Surrogate-model predictions

| crystal | functional | remark | separation work [J/m2] |
|---|---|---|---|
| orthorhombic RuB2(110)/tetragonal Ga2AsP(112) [zincblende (110)] junction | estimated r2SCAN+rVV10 | this method failed a lab check: work of separation | 2.12 |
| hexagonal AlN(0001)A/loellingite FeAs2(001) junction | estimated r2SCAN+rVV10 | - | 2.24 |